Estimates for ideal, clean interfaces

| Formula | Theory | Remark | Work of separation [J/m²] |
|---|---|---|---|
| TiSi₂(010) (Cmcm)/Ti₃Se₄(101̄0) (P6₃/m) interface | ML-estimated r2SCAN+rVV10 | - | 2.01 |
| Ni₃C(101̄4) (R3̄c)/BaPd(010) (Cmcm) interface | ML-estimated r2SCAN+rVV10 | - | 2.01 |
| Rh₂P(111) (Fm3̄m)/Sr₄P₂O(110) (I4/mmm) interface | ML-estimated r2SCAN+rVV10 | this method failed a lab check: work of separation | 1.09 |
| AlGaAs₂(100) (P4̄m2) [zincblende (110)]/TlAlF₄(001) (P4/mmm) interface | ML-estimated r2SCAN+rVV10 | - | 0.19 |
| C2/m TaSb2(20-1) on Fd-3m HfW2(100) | ML-estimated r2SCAN+rVV10 | - | 3.25 |
| Pd(100) (Fm3̄m)/AuZn(100) (Pm3̄m) interface | ML-estimated r2SCAN+rVV10 | - | 4.15 |
| TaGe₂(0001) (P6₂22)/K₃As(0001) (P6₃/mmc) interface | ML-estimated r2SCAN+rVV10 | this method failed a lab check: work of separation | 0.73 |
| Ti₆O(0001) (P3̄1c)/Co(101̄1) (P6₃/mmc) interface | ML-estimated r2SCAN+rVV10 | - | 5.21 |
| Ru(0001)/LiGaO₂(010) | ML-estimated r2SCAN+rVV10 | this method failed a lab check: a work of adhesion's change between two substrates | 1.8 |
| I4/mcm CoSn2(110) on Fm-3m Be2C(111) | ML-estimated r2SCAN+rVV10 | this method failed a lab check: work of separation | 0.87 |
| Ta₅B₆(010) (Cmmm)/ZrN(100) (Fm3̄m) interface | ML-estimated r2SCAN+rVV10 | - | 4.4 |
| HoHg(110) (Pm3̄m)/Cu₂ZnSnS₄(100) (I4̄) interface | ML-estimated r2SCAN+rVV10 | this method failed a lab check: work of separation | 2.27 |
| Pm-3m NdB6(111) on Pm-3n Nb3Au(110) | ML-estimated r2SCAN+rVV10 | - | 3.28 |
| P21/c Ba2Bi2O5(100) on R-3m LaCuO2(01-12) | ML-estimated r2SCAN+rVV10 | - | 0.79 |
| Fm-3m TbAs(100) on Fm-3m YB12(100) | ML-estimated r2SCAN+rVV10 | - | 1.59 |
| AuSn(0001) (P6₃/mmc)/Th(111) (Fm3̄m) interface | ML-estimated r2SCAN+rVV10 | - | 2.94 |
| P42/mnm RuO2(110) on Pm-3m SrTl(100) | ML-estimated r2SCAN+rVV10 | - | 3.12 |
| MgO(100) (Fm3̄m)/Ag₂GeS₃(110) (Cmc2₁) interface | ML-estimated r2SCAN+rVV10 | - | 0.58 |
| Zn₂SnO₄(001) (Imma) [spinel (100)]/Ga₂O₃(100) (C2/m) interface | ML-estimated r2SCAN+rVV10 | - | 2.25 |
| Pd₃S(111) (Cmcm)/TaRu(110) (P4/mmm) interface | ML-estimated r2SCAN+rVV10 | - | 4.28 |
| Ni₃Sn₄(201̄) (C2/m)/ZrTe(112̄0) (P6̄m2) interface | ML-estimated r2SCAN+rVV10 | - | 2.13 |
| CuS(0001) (P6₃/mmc)/Ni₃Sn₄(100) (C2/m) interface | ML-estimated r2SCAN+rVV10 | - | 1.95 |
| TaS₃(102̄) (P2₁/m)/In(101) (I4/mmm) interface | ML-estimated r2SCAN+rVV10 | - | 0.37 |
| YSi₂(112̄0) (P6/mmm)/CuGaSe₂(101) (I4̄2d) interface | ML-estimated r2SCAN+rVV10 | this method failed a lab check: work of separation | 0.94 |